Calculated results with some random noise added

## monoclinic ZrO2, C_O-Si_Zr pair
approximate HSE06 results
remark: the host may rearrange around C_O–Si_Zr(+6); C_O–Si_Zr(+6) may not be converged
charge transition level (+6/+4) below the conduction band minimum: 3.44 eV

## wurtzite AlN, V_N defect directly beside an empty Al lattice site
approximate HSE06 results
remark: at or just beyond a band edge in HSE06
transition level below conduction band (-2/-3): 0.41 eV

## 4H-SiC, 1NN complex of one O atom in an interstitial position with an empty Si lattice site
approximate HSE06 results
remark: v_Si–O_i(-2) can rearrange into a lower defect; v_Si–O_i can rearrange into a lower defect
transition level below conduction band (-1/-2): 0.38 eV

## zinc-blende GaP in F-43m, N on P's site next to Te on P's site
approximate HSE06 results
remark: the host may rearrange around N_P–Te_P(-1)
CBM-referenced depth of ε(+1/-1): 0.52 eV

## Hf0.5Zr0.5O2 in hafnia's polar orthorhombic form, with Hf and Zr in alternate (001) planes, N on the O sublattice and a vacancy on the O sublattice on neighbouring sites
approximate HSE06 results
remark: a level of N_O–v_O may be missing
transition level below conduction band (0/-1): 1.5 eV

## h-BN in P63/mmc, B on N's site next to B on N's site
approximate HSE06 results
depth of the 0/-1 level below the CBM: 1.44 eV

## alpha-quartz SiO2 in P3221, C at an O site paired with a P atom occupying a Si site
approximate HSE06 results
+1/0 thermodynamic level below the CBM: 4.32 eV

## zinc-blende ZnSe, lithium at a zinc site next to a H_i interstitial
approximate HSE06 results
transition level below conduction band (0/-2): -0.02 eV

## cubic Y2O3, N substituting for O beside Ca at an Y site
approximate HSE06 results
transition level below conduction band (+2/+1): 3.65 eV

## monoclinic HfO2, vacancy left by a missing O atom next to a single In atom replacing Hf
approximate HSE06 results
transition level below conduction band (-1/-2): 0.38 eV

## diamond, Be_C-H_i complex
approximate HSE06 results
remark: at or just beyond a band edge in HSE06
+1/0 transition level relative to the CBM (downward): 5.2 eV

## α-Al2O3, Cl_O-Si_Al complex
approximate HSE06 results
0/-1 level below the conduction band minimum: 0.86 eV